# Neural-network predictions

Calculations on NaInF₄ (space group P2₁/c) with ML-r2SCAN with spin–orbit coupling yield a valence-band spin-splitting constant of 0.000 eV Å.

With ML-r2SCAN with spin–orbit coupling, we obtain for Hf3CeO8 (space group P-1) a valence-band spin-splitting constant of 0.000 eV Å.

Calculations on C15H15F3N4O2 (space group P-1) with ML-r2SCAN with spin–orbit coupling yield a valence-band spin-splitting constant of 0.000 eV Å.

Calculations on TiSn₆F₁₆ (space group C2/c) with ML-r2SCAN with spin–orbit coupling yield a valence-band spin-splitting constant of 0.000 eV Å.

With ML-r2SCAN with spin–orbit coupling, we obtain for ZnSbO2I (space group Cmc21) a valence-band spin-splitting constant of 0.215 eV Å.

With ML-r2SCAN with spin–orbit coupling, we obtain for BaAl2Te2Se2 (space group Cccm) a valence-band spin-splitting constant of 0.000 eV Å.

Calculations on K₃NaOsO₆ (space group R3̄c) with ML-r2SCAN with spin–orbit coupling yield a valence-band spin-splitting constant of 0.000 eV Å.

With ML-r2SCAN with spin–orbit coupling, we obtain for NaSrBMoO₆ (space group P2₁) a valence-band spin-splitting constant of 0.065 eV Å.